compound, space group, method, estimated band gap [eV]
PbIn2F4, I4/mmm, ML-HSE06, 2.02